ML-DFT (r2SCAN) predicts that Ca3Ag3Ga (space group C2/m) has a predicted band gap of 0.00 eV. ML-r²SCAN+rVV10 predicts that K2Li2USe4 (space group C2/m) (temperature: 300) has a mean lattice thermal conductivity with one isotope of each element at 300 K by the Boltzmann equation in r2SCAN of 2.04 W/(m K).